Machine-learned estimates follow: all values approximate what the named method would give, and none is a calculation or measurement. Some random noise has been added.

For a single Zn interstitial at an interface site in the Pt2Ge (Fe2P type)/Si(001) stack (remark: an idealized interface), the segregation energy (negative when the best interface site is more stable than a site inside the semiconductor) at the estimated r2SCAN level of theory is -2.3 eV.
The estimated HSE06 result for the defect-pair binding energy of one vanadium atom in an interstitial position paired with Sc at an interstitial site at nearest-neighbour distance in In2O3 (Ia-3) (remark: all defects neutral) is about -0.3 eV.
The film-substrate work of separation (including relaxation, with the impurity remaining on the surface where it is more stable) obtained with estimated r2SCAN+rVV10 for the interface between TiN(001) and C49-type TiSi2(001) containing 0.40 ML of Zr (remark: this method has passed no lab check, and failed one on pairs that react) is about 2.6 J/m2.
[estimated HSE06] The binding energy (separated minus paired, all defects neutral) for an extra Mn atom between lattice sites immediately neighbouring the Mn-on-Cd substitution in zinc-blende CdTe is about 2.6 eV.
